compound	functional	remark	predicted band gap energy by the Tauc method [eV]
amorphous Al51Ta27B22 oxide	ML-r²SCAN with HSE06's shift	a learned potential made the glass; this method failed a lab check	5.0
amorphous Sb22Ge5Se73	ML-r²SCAN with HSE06's shift	a learned potential made the glass; this method failed a lab check	1.3
a-Si0.64Zr0.19B0.17O1.915	ML-r²SCAN with HSE06's shift	a learned potential made the glass; this method failed a lab check	6.0
a-Mg0.54La0.46OxNy (N/(N+O) = 0.27)	ML-r²SCAN with HSE06's shift	a learned potential made the glass; this method failed a lab check	3.1